Sr$_{6}$Ga$_{2}$Ir [Immm] was studied in ML-r²SCAN, where its bulk modulus equals 25 GPa.
Within ML-r²SCAN, Ba$_{2}$NBr [Pna2$_{1}$] is found to have a bulk modulus of 31 GPa.